Machine-learning estimates, not calculations

surrogate r²SCAN+rVV10 run on NiAl(110) on HfO2(101) (tetragonal zirconia structure) (remark: this method failed a lab check: a work of adhesion's change between two substrates) finished: interfacial cleavage energy = 0.9 J m⁻²
surrogate r²SCAN+rVV10 run on nickel germanide (001)/MnIr (110) stack finished: work of separation (WoS) = 3.5 J m⁻²